Surrogate-model predictions for materials that may not exist

ML-r²SCAN+rVV10 run on C₂H₆Br₃InSe (space group Pnma) finished: hole mass = 3.8 m_e